ML-r2SCAN+rVV10 gives Tl₇CsGe₄Cl₂₄ [Pccn, no. 56] an effective hole mass of 3.1 mₑ. ML-r2SCAN+rVV10 predicts that O₂₆B₂₆N₂S₄ [P1, no. 1] has an effective hole mass of 2.5 mₑ. ML-r2SCAN+U predicts that ScTiVO4 [P3m1] has an effective hole mass of 7 mₑ. ML-r2SCAN+U predicts that YSc2Mn2FeO8 [P-4m2] has an effective hole mass of 4 mₑ. ML-r2SCAN+U predicts that Ga₃FeZn₄O₁₀ [P2₁/c, no. 14] has an effective hole mass of 5 mₑ. ML-r2SCAN+U gives Li₄V₉Si₉SnP₄O₄₃ [P1̄, no. 2] an effective hole mass of 21 mₑ. ML-r2SCAN+rVV10 gives SiSb [C2/m, no. 12] an effective hole mass of 0.4 mₑ. ML-r²SCAN predicts that NiCdF₄ [I4₁/a, no. 88] has an effective hole mass of 11 mₑ.